* Ti4WPt3 (#123): ML-DFT (r2SCAN) cohesive energy 6.2 eV/atom
* BaMgIrGa2 (#123): ML-DFT (r2SCAN) interband ε2 (3 eV) 16
* Cu(OH)Br (#30): ML-r2SCAN+rVV10 isochoric specific heat at 298 K 0.45 J/(g K)
* Pb2InSiO6 (#1): ML-r2SCAN+U elastic constant (C11) 161 GPa